ML-DFT-HSE06 predicts that a Sn-for-Sb substitution in GeSb2 (space group Pbam) (remark: further charges may be stable) has an E(0/−) - E_VBM of 0.09 eV.